Q: What does ML-r2SCAN+rVV10 give for AgMg(110) bonded to LaPO4(010) (remark: this method failed a lab check)?
A: The ideal work of separation (W_sep) is 0.64 J/m^2.

Q: What does ML-r²SCAN give for a crystalline Al3Ta gate on a-HfO2 (remark: a learned potential made the glass; this method failed a lab check)?
A: The Φm,eff is 3.63 eV.

Task: estimate the ML-HSE06+SOC result for the GaAsSb (Sb fraction 0.4375)/Al0.625Ga0.375As0.9375Sb0.0625 heterojunction, (110) orientation, at the in-plane lattice constant of In0.125Ga0.875As (remark: this method failed a lab check).
Answer: conduction band offset Ec(second layer) − Ec(first layer) 0.22 eV

Task: estimate the ML-HSE06 result for Sc2Gd2BaO7 [P4_2/mnm].
Answer: high-frequency dielectric constant 4.09

Task: estimate the ML-r²SCAN result for CuSi2O5 [C2/c].
Answer: effective mass of a hole (m*h) 13.0 m_0

Task: estimate the ML-r2SCAN+rVV10 with HSE06 band edges result for F-43m GaAs(110) on P63/mmc CuScO2(11-22).
Answer: valence band offset Ev(film) − Ev(substrate) 1.19 eV

Task: estimate the ML-r2SCAN+rVV10 with HSE06 band edges result for cubic MgTe2(100)/pyrochlore Gd2Ti2O7(100) (remark: 4f levels left out).
Answer: valence band offset Ev(film) − Ev(substrate) 3.04 eV

Q: What does ML-r2SCAN+U give for CuN2O6 [Pmc2_1]?
A: The electron band mass is 12.3 m_0.

Q: What does ML-r²SCAN give for Al26.9Si8.1La3.5O61.6 glass (remark: a learned potential made the glass)?
A: The predicted Eg (with band tails) is 4.23 eV.

Q: What does an ML model of the study of a defect (r2SCAN, against HSE06's band edges) give for interstitial Zn in ScGa7N8 [Cm] (remark: further charges may be stable)?
A: The formation energy of the defect with the Fermi level at mid-gap, under growth conditions that favour it is 3.28 eV.

Q: What does an ML model of a learned potential give for AsS4 glass?
A: The mass density ρm is 2.45 g/cc.

Q: What does ML-r²SCAN give for the dilute limit of Zn doping in bcc Cr?
A: The solution energy E_sol (elemental solute reference) is 0.48 eV.

Q: What does ML-r2SCAN+rVV10 give for CaBa2Ge2O7 [P-42_1m]?
A: The incompressibility is 77 GPa.

Q: What does ML-r²SCAN give for AlLa5Si2 [I4/mcm]?
A: The incompressibility is 46.9 GPa.

Task: estimate the ML-r²SCAN result for a film of NbPt2 on In2AsP(110).
Answer: specific interfacial energy 0.85 J/m^2

Q: What does ML-r²SCAN give for RbAgSn3PtF18 [P-1]?
A: The high-frequency dielectric constant is 2.36.

Task: estimate the ML-HSE06 result for Sn3Bi4Se6S6 [R3c].
Answer: predicted Eg 1.29 eV

Task: estimate the ML-r2SCAN+rVV10 result for α-CaF2(111) with a 413 MAX phase AlTi4N3(0001) overlayer (remark: this method failed a lab check).
Answer: separation work 0.89 J/m^2

Q: What does ML-r2SCAN+rVV10 with HSE06 band edges give for hexagonal CdSe(10-10)/rhombohedral Sr2NI(0001)?
A: The valence band offset Ev(film) − Ev(substrate) is -0.08 eV.

Q: What does ML-r2SCAN+rVV10 give for HoAgTe2 [Fd-3m]?
A: The shear modulus μ is 20.9 GPa.

Q: What does ML-r2SCAN+rVV10 give for CrDy3S6 [Pnnm]?
A: The isotope-pure κph at T = 300 K, averaged over directions (BTE, r2SCAN) is 3.01 W/m·K.

Task: estimate the ML-r2SCAN+rVV10 result for a Ru(10-10) contact to GaS monolayer.
Answer: work of adhesion W_adh for rigid separation 1.39 J/m^2

Q: What does ML-RPBE give for a (001) slab of Cu5Te4 [P4mm]?
A: The *CO adsorption energy ΔE from RPBE is -0.35 eV.

Task: estimate the ML-r2SCAN+rVV10 result for K3Cr15GeSe25 [P-43n].
Answer: mean linear CTE at 300 K 11.8 ×10⁻⁶ K⁻¹